Provenance: each value below was estimated by a machine-learned model emulating the named method, and none was calculated or measured. Some random noise has been added.

Method: surrogate HSE06 hybrid DFT; property: pairing energy (positive means attraction) for neutral pair from neutral constituents; structure: the Ru_i–Re_Ge center in zinc-blende SiGe (F-43m, alloy in an ordered configuration); value: about 1.8 eV.
The trapping energy (energy released when the neutral cluster binds one more neutral interstitial) for the Mo interstitial held at a single Sn3V defect in diamond-cubic germanium, according to surrogate HSE06 hybrid DFT, is about 2.2 eV.
For a Co interstitial neighboring Ni at the Ge position in zinc blende SiGe (ordered alloy structure), surrogate HSE06 hybrid DFT gives the complex binding energy (positive = bound) for neutral pair from neutral constituents as 1.56 eV.
Our surrogate HSE06 hybrid DFT estimate of the E_bind (energy cost of separating the pair) for neutral pair from neutral constituents for a pair made of Pt in an interstitial position and Au in an interstitial position in diamond-cubic germanium is about 1.56 eV.
Evaluating the pair binding energy (neutral pair from neutral constituents, > 0 is attractive) for Al on Si's site next to Li on Ge's site in zinc-blende SiGe (F-43m, an ordered alloy) with surrogate HSE06 hybrid DFT gives 1.22 eV.
Entry for Ga on Si's site next to Pt on Si's site in diamond cubic Si (Fd-3m): surrogate HSE06 hybrid DFT binding energy of the complex (neutral pair from neutral constituents, energy released on pairing) = 0.25 eV.
Within the surrogate HSE06 hybrid DFT approximation, the total binding energy (neutral cluster relative to all its separate neutral parts, positive if bound) for a vacancy whose nearest neighbours include three Te and one S in diamond-cubic Ge (Fd-3m) takes the value 9.0 eV.
Q: What is the surrogate HSE06 hybrid DFT total vacancy-dopant binding energy for a vacancy with three C and one Zn on neighbouring lattice sites in diamond-cubic Ge (Fd-3m, #227) (remark: all defects neutral)? A: 1.31 eV.
Using surrogate HSE06 hybrid DFT, we find that the E_bind (energy cost of separating the pair) for neutral defects for a Zr–Hf defect pair (Zr_{Ge}–Hf_{i}) in diamond-cubic germanium is 2.13 eV.
With the surrogate HSE06 hybrid DFT functional, the binding energy (positive if they attract) (between neutral defects) for Cr_{i}–Ni_{i} in zinc-blende Si0.5Ge0.5 (alloy with ordered site occupancy) works out to 0.9 eV.
Question: For a defect pair of a substitutional In impurity at the Si site and a substitutional W impurity at the Si site in zinc-blende Si0.5Ge0.5 (an ordered alloy), what is the binding energy for neutral pair from neutral constituents (> 0 is attractive) in surrogate HSE06 hybrid DFT? Answer: 0.50 eV.
